Estimates for ideal, clean interfaces

1. platinum diselenide (0001)/RbHoO2 (10-11) junction: ML-predicted r²SCAN+rVV10 (remark: this method failed a lab check: work of separation) work of separation 0.34 J/m2
2. terbium vanadate (110)/silver chloride (110) junction: ML-predicted r²SCAN+rVV10 work of separation 0.56 J/m2
3. calcium hexaboride-structured lanthanum hexaboride (111) with a zinc (0001) overlayer: ML-predicted r²SCAN+rVV10 (remark: this method has passed no lab check, and failed one on pairs that react) work of separation 1.14 J/m2
4. ErMg (111)/magnesium (0001) junction: ML-predicted r²SCAN+rVV10 work of separation 1.71 J/m2